Machine-learning estimates, not calculations

Re(0001) on Ni2Si(101) (Co2Si structure) | estimated r2SCAN+rVV10 (remark: this method has passed no lab check, and failed one on pairs that react) | interface separation energy: 4.61 J/m^2
P-6m2 NbN(10-10) on Pbcn Mo2C(101) | estimated r2SCAN+rVV10 | work of separation per unit area: 3.47 J/m^2
tetragonal Ca$_{2}$ZnN$_{2}$(001) covered by tetragonal silver hexafluorotantalate (001) | estimated r2SCAN+rVV10 | work of separation per unit area: 1.15 J/m^2
cubic aluminum arsenide (111)B covered by α-Ti$_{3}$SiC$_{2}$(0001) | estimated r2SCAN+rVV10 (remark: this method failed a lab check: work of separation) | work of separation per unit area: 3.55 J/m^2
rhombohedral RbHoSe$_{2}$(10-14) covered by B2 YbIn(100) | estimated r2SCAN+rVV10 (remark: this method failed a lab check: work of separation) | work of separation per unit area: 1.03 J/m^2
face-centered cubic aluminum(110) covered by orthorhombic zirconium pentatelluride (010) | estimated r2SCAN+rVV10 | work of separation per unit area: 0.53 J/m^2
tetragonal copper zinc germanium sulfide (001) covered by rhombohedral lanthanum aluminate (01-12) | estimated r2SCAN+rVV10 | work of separation per unit area: 1.23 J/m^2
P63/mmc MnSb(10-10) on Pm-3m Ni3Si(111) | estimated r2SCAN+rVV10 | work of separation per unit area: 2.36 J/m^2
orthorhombic beryllium silicon nitride (010) covered by orthorhombic dicalcium germanide (001) | estimated r2SCAN+rVV10 | work of separation per unit area: 1.38 J/m^2
cubic tantalum carbide (100) covered by cubic Laves phase YRh$_{2}$(110) | estimated r2SCAN+rVV10 | work of separation per unit area: 2.98 J/m^2
cubic YMg(110) covered by hexagonal niobium diboride (0001) | estimated r2SCAN+rVV10 | work of separation per unit area: 4.06 J/m^2
monoclinic ditellurium pentoxide (100) covered by β-Ta$_{2}$N(0001) | estimated r2SCAN+rVV10 (remark: this method failed a lab check: work of separation) | work of separation per unit area: 5.05 J/m^2